# Neural-network predictions

formula; symmetry; functional; result
YNi2Ga; Imma, orthorhombic; ML-r2SCAN, quasi-harmonic to first order; mean linear thermal expansion at 300 K by r2SCAN 12.4 10⁻⁶/K
Np3As4P4S17; P1, triclinic; ML-r2SCAN+rVV10; estimated band gap 0.82 eV